Estimates, from a fitted model

Columns: ML-estimated elastic constant C11 [GPa]; ML-estimated atomic volume [Å³]; ML-estimated total thermal conductivity [W/(m K)]
Ti0.4Ge0.6Te2 is 55, 29, 0.95
Bi0.89N0.11 is 74, 31, 6.6
Sn2TlRb4F13 is 49, 17.9, 0.99
Pd4CrCe is 190, 16.9, 8.6
Ta0.97Nb0.03B2 is 627, 8.9, 73
Pd2Y2O7 is 330, 11.7, 5.9
In4Al3As7 is 100, 25, 6.1
Cr0.21Y0.79 is 77, 28, 2.08
Mn1.96Co0.47Fe0.47Ca0.12Al1.98Si3O12 is 310, 9.8, 4.21
Pt0.05Co0.95In3 is 140, 21, 3.71
BeTe0.95I0.05 is 90, 23, 24.5
Al3Gd is 120, 19.8, 25.6
Tb2Zr2S7 is 130, 21, 1.08
Fe3Nb3MgLi5O14 is 220, 10.4, 2.28
CuF is 76, 13.4, 2.26
Mg0.96Co0.04O is 290, 9.4, 18.0
ZnTa [#221] is 260, 15.9, 29.1
Fe0.33Ni0.67 is 240, 11.3, 131
GeIr3 is 430, 14.1, 6.0
Al0.8Ru6.32W0.8272Mo0.0528 is 420, 13.9, 20.1
ReK4S2Cl16 is 17, 28, 0.71
WInNb is 290, 18.0, 17.3
VTaRu is 380, 15.0, 23.3
SnCoGd is 140, 21, 2.39